Estimated by a model fitted to DFT

compound & theory & remark & work of separation W$_{sep}$ [J m-2] \\
\hline
Im-3m Nb(100) on P63/mmc InGaO3(10-12) & ML-estimated r²SCAN+rVV10 & this method failed a lab check: work of separation & 3.4 \\
P63/mmc Ru(0001)/Fm-3m K2PtCl6(111) & ML-estimated r²SCAN+rVV10 & this method failed a lab check: work of separation & 0.93 \\
ThTe (110)/PtSi (100) & ML-estimated r²SCAN+rVV10 & - & 2.42 \\
GeSb$_{2}$Te$_{4}$ (0001)/CeO$_{2}$ (110) & ML-estimated r²SCAN+rVV10 & - & 0.4 \\